Machine-learning estimates for known or invented materials (not calculations):

With ML-r2SCAN + spin-orbit coupling, we obtain for ZnAgBiF6 in P42nm, no. 102 a conduction band spin-splitting energy of 63 meV.